These calculated values have been blurred a little, so none is exact

Calculations on Mn migration by the interstitial mechanism in HfZrO4 (space group Pc) (ordered ferroelectric, charge +3, unpaired electrons: 4) with approximate HSE06 yield a kinetic barrier to long-range diffusion (along [1 0 0]) of 2.44 eV.